Within ML-r2SCAN, the largely disordered TaMo/HfSiO4 interface, interfacial oxygen 4.5 nm⁻² (remark: a learned potential made the glass; this method failed a lab check) is found to have an effective workfunction Φ_eff of 4.3 eV.

Within ML-r2SCANh, Li2SnGeS4 [No. 8] (remark: without LO-TO splitting) is found to have a highest-frequency Γ mode without LO–TO splitting of 422 cm⁻¹.